Neither calculated nor measured, every value below is a machine-learned model's estimate of what the named method would find. Some random noise has been added.

For the work of separation (relaxed, with the impurity staying on whichever surface gives the lower energy) of the Cu(111)/Al2O3(11-20) (corundum structure) junction incorporating Mn at 3.7 atoms per nm² (remark: this method failed a lab check: a work of adhesion's change between two substrates), ML-predicted r2SCAN+rVV10 yields about 1.4 J/m2.
The ML-predicted r2SCAN number for the dopant segregation energy (positive if the dopant prefers the semiconductor interior to every interface site) of Cr at an interstitial site sitting between the Pt2Si film and the Si(110) surface (remark: an idealized interface) is about -1.5 eV.
ML-predicted r2SCAN predicts the best-site segregation energy (interface minus semiconductor interior) for substitutional As on the Si site at the plane of contact between Ni2Si and SiGe(110) (remark: an idealized interface) to be about -0.6 eV.
Here the pair binding strength (energy by which the neutral pair lies below its separate neutral constituents) for interstitial Sc immediately neighbouring interstitial Fe in Si is given by ML-predicted HSE06 as 1.62 eV.
This section concerns the Li-on-Ga substitution directly beside Co at a site normally held by In in In0.5Ga0.5As, with In and Ga in alternate (001) planes (the real alloy is mostly random), whose pair binding energy (neutral charge states, negative if unbound) in ML-predicted HSE06 is 0.28 eV.
With exchange and correlation described by ML-predicted r2SCAN, the bulk-to-interface segregation energy for a single Na interstitial at the interface of Si(001) with an overlayer of Pt3In (remark: an idealized interface) is about -2.1 eV.
Here the neutral-pair binding energy (positive when the pair is more stable than its separate neutral parts) for Cd substituting for Al and an interstitial Zn atom on neighbouring sites in rhombohedral LaAlO3 is given by ML-predicted HSE06 as 4.5 eV.
Here the work of separation for Pt(111) on PdCoO2(01-12) (delafossite structure) with Al impurities at 6.8e14 cm⁻² where the two meet (remark: this method has passed no lab check, and failed one on pairs that react) is given by ML-predicted r2SCAN+rVV10 as about 2.8 J/m².
For the Au_i defect at an interface site in the Ga/Ge(001) stack (remark: an idealized interface), we find the ML-predicted r2SCAN best-site segregation energy to be -3.00 eV.
Checked the ML-predicted HSE06 neutral binding energy (referenced to the two isolated neutral defects, positive if pairing is favoured) for a complex of an extra S atom between lattice sites and a single Cu interstitial at nearest-neighbour separation in HfSiO4 (I41/amd) and got 3.8 eV.
The short answer is that the ML-predicted HSE06 neutral-pair binding energy (positive when the pair is more stable than its separate neutral parts) for one Bi atom in place of a host C atom with substitutional Ca on the Si site as its nearest neighbour in 4H-SiC is about 3.0 eV.
Next is the Cu interstitial directly beside Si substituting for O in rutile TiO2, where ML-predicted HSE06 puts the pair dissociation energy (energy needed to split the neutral pair into isolated neutral defects) at 1.2 eV.
The ML-predicted r2SCAN prediction for the bulk-to-interface transfer energy (dopant energy at the best interface site minus that in the semiconductor) of the W interstitial placed at the Gd5Si3-on-Ge(111) interface (remark: an idealized interface) is -6.1 eV.
In this work, the work of separation after relaxation for Ag(001) on tetragonal zirconia-type ZrO2(001) with 6.2e14 C atoms per square centimetre between them (remark: not checked against measurements) at the ML-predicted r2SCAN level is 0.5 J/m2.
In this work, the binding energy (drop in energy from two distant neutral defects to one neutral pair) for an extra vanadium atom between lattice sites immediately neighbouring interstitial Cu in ZrSiO4 (I41/amd) at the ML-predicted HSE06 level is 0.2 eV.
The value we adopt for the ML-predicted r2SCAN+rVV10 relaxed work of separation of CuAu(101) bonded to cuprite-type Cu2O(111) with a sheet density of 1.3e15 Cl atoms per cm² in between (remark: this method failed a lab check: a work of adhesion's change between two substrates) is about 1.62 J/m².
For a defect pair in SiGe, ordered as zinc blende (the real alloy is random) with B at a site normally held by Ge next to the Br-on-Si substitution (remark: all defects neutral), we find the ML-predicted HSE06 pair binding energy to be about 1.4 eV.
